Estimates, from a fitted model

Columns: ML-estimated lattice constant a [Angstrom]; ML-estimated volume per atom [Å³ per atom]; ML-estimated melting point [kelvins]
P6$_3$mc K$_6$BaO$_4$, 7.39 21.5 1100
P4/mbm RbCoF$_4$, 7.03 14.95 970
P$\bar{6}$2m ZrOsBa, 5.527 28.4 1500
P6/mmm GdSi$_2$Ru$_3$, 5.877 15.72 2100
Fd$\bar{3}$m RuNi$_2$S$_4$, 9.73 15.45 1200
Fm$\bar{3}$m CoFeO$_2$, 3.828 10.29 1800
P6$_3$/mmc KCdAs, 4.502 28.3 1100
P4mm BaNdFeCuSe$_5$, 6.95 24.7 1300
P2$_1$3 Na$_2$Be$_3$Zn$_2$F$_{12}$, 9.03 11.65 890
P4$_2$/mnm Cr$_{0.41}$Re$_{0.59}$O$_2$, 4.486 10.28 1800
I4/mmm SrGeAuP$_2$, 4.614 21.7 1300
Fm$\bar{3}$m Sm$_{0.3}$K$_{0.7}$Bi, 7.38 35.7 1000
Fm$\bar{3}$m Ti$_2$BPt$_6$, 7.49 14.19 1900
P$\bar{4}$m2 Zr$_2$CuAs$_3$, 3.674 18.67 1600
P6$_3$22 MgTa$_{3.64}$Nb$_{0.36}$O$_{11}$, 5.646 12.10 1900
P6/mmm Ce$_{16.3}$Ta$_{0.6}$Co$_{48.23}$O$_{20.67}$Cu$_{14.2}$, 5.007 13.22 1500
R$\bar{3}$m CuFe$_{0.98}$Mn$_{0.02}$O$_2$, 3.082 11.35 1600
I$\bar{4}$2m EuCu$_2$GeTe$_4$, 7.01 27.9 1000
I4/mmm Al$_2$LuPd$_2$, 4.177 17.37 1600
P6/mmm MnPt$_5$, 4.704 15.07 1800
P$\bar{4}$2$_1$c PbH$_8$Tc$_4$I$_4$, 9.25 18.67 670
I41/amd DyCuSi2, 4.678 16.91 1600
Fm$\bar{3}$m CeAgRb$_2$I$_6$, 11.65 44.1 850
P6$_3$/mmc Ir$_{0.29}$Re$_{0.71}$, 3.005 14.47 3000